Estimates, from a fitted model

For each compound: ML-estimated band gap [eV]; ML-estimated melting point [kelvins]
Mg5TeO4, 3.7 2087
Y0.6Sb0.4S, 1.3 1490
Zr0.3Ti0.7S3 (P21/m, No. 11), 1.2 1315
In1.7Cu0.56Se2.44, 1.0 1184
Ge0.07Te0.2Pb0.8S0.93, 1.2 925
InGa0.5Si0.5Cu2Te4, 1.1 1017
BrMnAs, 1.8 977
ZnCu1.68Ag0.32SnSe4, 1.0 1088
Ca5Ti0.01Si1.99N6 (C2/m), 3.4 1858
AgCdPS3 (C2/c), 2.6 995
Sn3H2O7, 3.8 1468
Hg3AsS3.8O0.2Cl, 2.4 790
InZnAsSe, 1.2 1397
HfCsRbCl6 (Fm-3m, No. 225), 5.4 1053
Nb3SbSI16, 1.2 629
AlV2EuO8, 2.9 1653
Zn0.4Ni0.6SiO3, 4.8 1616
Ba2ZnW0.5S0.5O6, 3.7 1628
Lu0.7Yb0.3VO4, 3.6 2059
Cu2Zn0.2Mg0.8SnS4, 1.6 1245
Nd2Cs2Sb2S9, 2.3 1118
Ga2Ag2GeS6, 2.7 1116
Ni6V7Mg3PO29, 2.3 1501
Tl2Mn3TiO9, 1.7 1490